| crystal | functional | remark | work of separation [J/m²] |
|---|---|---|---|
| Zr2AsS2 bilayer | ML-r2SCAN+rVV10 | this method failed a lab check | 0.330 |
| bilayer NiC4N2H8O4 | ML-r2SCAN+rVV10 | this method failed a lab check | 0.549 |
| GeSb2Se4 bilayer | ML-r2SCAN+rVV10 | this method failed a lab check | 0.322 |
| Cr3Te4 bilayer | ML-r2SCAN+rVV10 | this method failed a lab check | 0.390 |
| bilayer CrO2Cl2 | ML-r2SCAN+rVV10 | this method failed a lab check | 0.186 |
| bilayer MgCu3Br2(OH)6 | ML-r2SCAN+rVV10 | this method failed a lab check | 0.684 |
| TaAs4O4F(H2O)2 bilayer | ML-r2SCAN+rVV10 | this method failed a lab check | 0.281 |
| bilayer MnPS4 | ML-r2SCAN+rVV10 | this method failed a lab check | 0.256 |
| bilayer Cu3S2O6Cl2 | ML-r2SCAN+rVV10 | this method failed a lab check | 0.252 |
| SiH bilayer | ML-r2SCAN+rVV10 | this method failed a lab check | 0.155 |
| ThRhSe4 bilayer | ML-r2SCAN+rVV10 | this method failed a lab check | 0.385 |
| bilayer Cu3Se2O6Br2 | ML-r2SCAN+rVV10 | this method failed a lab check | 0.257 |
| MgFe2Te4 bilayer | ML-r2SCAN+rVV10 | this method failed a lab check | 0.311 |
| bilayer CaPSe3 | ML-r2SCAN+rVV10 | this method failed a lab check | 0.215 |
| NbC4O4F(H2O)2 bilayer | ML-r2SCAN+rVV10 | this method failed a lab check | 0.362 |
| PdBiSe bilayer | ML-r2SCAN+rVV10 | this method failed a lab check | 0.520 |
| ThTe2I2 bilayer | ML-r2SCAN+rVV10 | this method failed a lab check | 0.214 |
| MgBr2 bilayer | ML-r2SCAN+rVV10 | this method failed a lab check | 0.175 |
| bilayer CuS | ML-r2SCAN+rVV10 | this method failed a lab check | 0.382 |
| NbTe4I bilayer | ML-r2SCAN+rVV10 | this method failed a lab check | 0.284 |
| bilayer V2CS2 | ML-r2SCAN+rVV10 | this method failed a lab check | 0.401 |
| Nb3TeI7 bilayer | ML-r2SCAN+rVV10 | this method failed a lab check | 0.259 |
| ZrTiS4 bilayer | ML-r2SCAN+rVV10 | this method failed a lab check | 0.296 |